Estimates for ideal, clean interfaces

Compound  Theory  Ideal work of separation (W_sep) [J/m²]
cubic V3Si(100) with a hcp Er(10-11) overlayer  estimated r2SCAN+rVV10  3.42